Estimated by a model fitted to DFT

We ran estimated r2SCAN+rVV10 on orthorhombic ZrSi (111) on top of trigonal SrMg<sub>2</sub>As<sub>2</sub> (10-11) (remark: this method failed a lab check: work of separation) and found that its interfacial work of separation is 1.01 J m⁻². We ran estimated r2SCAN+rVV10 on Fm-3m Ir(100) on Pm-3m LaPd3(111) and found that its interfacial work of separation is 3.73 J m⁻². We ran estimated r2SCAN+rVV10 on orthorhombic PtSi (101) on top of cubic Co<sub>2</sub>MnSi (110) and found that its interfacial work of separation is 3.34 J m⁻². When orthorhombic CoAsS (100) on top of NaCl-type NaH (100) is calculated with estimated r2SCAN+rVV10, the interfacial work of separation is 0.4 J m⁻². We ran estimated r2SCAN+rVV10 on P213 PtAl(100) on P4/nmm ZrSiS(001) and found that its interfacial work of separation is 1.32 J m⁻². We ran estimated r2SCAN+rVV10 on P-3m1 MgO2H2(0001) on P-3m1 CaMg2N2(0001) and found that its interfacial work of separation is 1.01 J m⁻². When fluorite-type PtIn<sub>2</sub> (111) on top of cubic ScAs (100) is calculated with estimated r2SCAN+rVV10, the interfacial work of separation is 1.04 J m⁻². When tetragonal Sn (110) on top of tetragonal TaO<sub>2</sub> (100) is calculated with estimated r2SCAN+rVV10, the interfacial work of separation is 0.7 J m⁻². When F-43m BN(110) on I-43d Sc4C3(110) is calculated with estimated r2SCAN+rVV10, the interfacial work of separation is 2.15 J m⁻². We ran estimated r2SCAN+rVV10 on P-421c Pd4S(100) on I41/amd Sn(101) and found that its interfacial work of separation is 3.01 J m⁻². We ran estimated r2SCAN+rVV10 on tetragonal Hf<sub>3</sub>Si<sub>2</sub> (110) on top of monoclinic Pt<sub>3</sub>Si (11-1) and found that its interfacial work of separation is 5.23 J m⁻². When hexagonal WC (11-20) on top of rhombohedral SrCN<sub>2</sub> (11-20) is calculated with estimated r2SCAN+rVV10 (remark: this method failed a lab check: work of separation), the interfacial work of separation is 1.6 J m⁻². We ran estimated r2SCAN+rVV10 on cubic C (100) on top of trigonal SrMg<sub>2</sub>Sb<sub>2</sub> (10-11) and found that its interfacial work of separation is 1.42 J m⁻². When the interface between Pt<sub>3</sub>Sn (111) and NbC (110) is calculated with estimated r2SCAN+rVV10 (remark: this method has passed no lab check, and failed one on pairs that react), the interfacial work of separation is 3.83 J m⁻². When the interface between Pd (111) and SrO (110) is calculated with estimated r2SCAN+rVV10 (remark: this method failed a lab check: a work of adhesion's change between two substrates), the interfacial work of separation is 1.57 J m⁻². We ran estimated r2SCAN+rVV10 on tetragonal SrGa<sub>4</sub> (112) on top of cubic ScNiSb (110) (remark: this method failed a lab check: work of separation) and found that its interfacial work of separation is 1.79 J m⁻². We ran estimated r2SCAN+rVV10 on rock-salt KF (100) on top of rhombohedral IrF<sub>3</sub> (10-14) and found that its interfacial work of separation is 1.39 J m⁻². We ran estimated r2SCAN+rVV10 on P213 RuGe(100) on P212121 ZnO2H2(101) and found that its interfacial work of separation is 0.87 J m⁻². We ran estimated r2SCAN+rVV10 on the interface between Na (110) and PbWO<sub>4</sub> (101) (remark: this method failed a lab check: a work of adhesion's change between two substrates) and found that its interfacial work of separation is 0.84 J m⁻². When Fm-3m Cu(111) on Fm-3m Ca(110) is calculated with estimated r2SCAN+rVV10, the interfacial work of separation is 1.97 J m⁻². When fcc Rh (111) on top of orthorhombic BaAg<sub>2</sub> (011) is calculated with estimated r2SCAN+rVV10, the interfacial work of separation is 2.38 J m⁻². When P63/mmc Ru(0001) on I4/mcm W5Si3(101) is calculated with estimated r2SCAN+rVV10, the interfacial work of separation is 5.38 J m⁻². We ran estimated r2SCAN+rVV10 on tetragonal W<sub>5</sub>Si<sub>3</sub> (101) on top of hexagonal SrAg<sub>5</sub> (10-10) and found that its interfacial work of separation is 2.3 J m⁻². We ran estimated r2SCAN+rVV10 on L12 VIr<sub>3</sub> (110) on top of orthorhombic MgSiN<sub>2</sub> (010) (remark: this method failed a lab check: work of separation) and found that its interfacial work of separation is 2.57 J m⁻².